Surrogate-model predictions

With ML-r²SCAN+rVV10, we obtain for a Pt$_{3}$Te$_{4}$(0001)/Nd(0001) junction an interface separation energy of 2.05 J m⁻².

With ML-r²SCAN+rVV10, we obtain for a HgCdTe$_{2}$(100) [zincblende (110)]/MgMoN$_{2}$(10$\bar{1}$0) junction an interface separation energy of 0.99 J m⁻².

With ML-r²SCAN+rVV10, we obtain for a WC(10$\bar{1}$0)/ScF$_{3}$(100) junction (remark: this method failed a lab check: work of separation) an interface separation energy of 0.45 J m⁻².

Calculations on zinc blende-structured BN(110) with a Ce(111) overlayer with ML-r²SCAN+rVV10 (remark: this method failed its lab check) yield a work of interfacial separation per unit area of 1.96 J m⁻².

Calculations on a Cr(110)/MgAl$_{2}$O$_{4}$(110) junction with ML-r²SCAN+rVV10 (remark: this method failed a lab check: work of separation) yield an interface separation energy of 1.85 J m⁻².

With ML-r²SCAN+rVV10, we obtain for a TaP(101)/Nb$_{4}$O$_{5}$(201) junction an interface separation energy of 2.54 J m⁻².

With ML-r²SCAN+rVV10, we obtain for a Cu(111)/La$_{2}$BiO$_{2}$(101) junction an interface separation energy of 1.55 J m⁻².

Calculations on a Ti$_{6}$O(0001)/HfSi$_{2}$(010) junction with ML-r²SCAN+rVV10 yield an interface separation energy of 5.23 J m⁻².

Calculations on a Mo$_{3}$Ge(100)/YB$_{4}$(001) junction with ML-r²SCAN+rVV10 yield an interface separation energy of 4.47 J m⁻².

With ML-r²SCAN+rVV10, we obtain for Cmcm YGe3(010) on P63/mmc Co(10-10) an interface separation energy of 3.82 J m⁻².

With ML-r²SCAN+rVV10, we obtain for a LuMg(100)/RbSmO$_{2}$(10$\bar{1}$4) junction (remark: this method failed a lab check: work of separation) an interface separation energy of 1.79 J m⁻².

With ML-r²SCAN+rVV10, we obtain for YF$_{3}$(010) with a CuZn(110) overlayer (remark: this method failed a lab check: a work of adhesion's change between two substrates) a work of interfacial separation per unit area of 0.32 J m⁻².

Calculations on a monoclinic MoO$_{2}$(010)/LiPd(0001) junction with ML-r²SCAN+rVV10 yield an interface separation energy of 2.61 J m⁻².

With ML-r²SCAN+rVV10, we obtain for P63/mmc Nb2AlC(0001) on I4/mmm Rb2CaH4(001) (remark: this method failed a lab check: work of separation) an interface separation energy of 0.66 J m⁻².

Calculations on F-43m LuNiSb(110) on F-43m ZnTe(110) with ML-r²SCAN+rVV10 yield an interface separation energy of 1.7 J m⁻².

With ML-r²SCAN+rVV10, we obtain for a Ba$_{3}$Nb$_{2}$O$_{8}$(01$\bar{1}$2)/cubic ZrO$_{2}$(110) junction an interface separation energy of 1.05 J m⁻².

With ML-r²SCAN+rVV10, we obtain for a BaZnF$_{4}$(010)/ThS$_{2}$(100) junction an interface separation energy of 0.32 J m⁻².

With ML-r²SCAN+rVV10, we obtain for Fddd TiGe2(010) on R-3 ZnGeO3(0001) (remark: this method failed a lab check: work of separation) an interface separation energy of 1.01 J m⁻².

With ML-r²SCAN+rVV10, we obtain for a HfW$_{2}$(100)/MgSe(100) junction (remark: this method failed a lab check: work of separation) an interface separation energy of 2.46 J m⁻².

Calculations on a Pt$_{2}$Si$_{3}$(0001)/Rb$_{2}$SnCl$_{6}$(111) junction with ML-r²SCAN+rVV10 (remark: this method failed a lab check: work of separation) yield an interface separation energy of 0.45 J m⁻².

With ML-r²SCAN+rVV10, we obtain for Pnnm RuAs2(010) on P-3m1 SrMg2N2(0001) an interface separation energy of 1.11 J m⁻².

Calculations on a Ti$_{8}$C$_{5}$(01$\bar{1}$2)/cubic CdS(100) junction with ML-r²SCAN+rVV10 (remark: this method failed a lab check: work of separation) yield an interface separation energy of 2.58 J m⁻².

Calculations on a Ti$_{8}$C$_{5}$(01$\bar{1}$2)/TiAlN$_{2}$(110) [rock salt (100)] junction with ML-r²SCAN+rVV10 yield an interface separation energy of 4.29 J m⁻².

Calculations on Pm-3m AuZn(100) on Pnma LaAsTe(001) with ML-r²SCAN+rVV10 (remark: this method failed a lab check: work of separation) yield an interface separation energy of 1.38 J m⁻².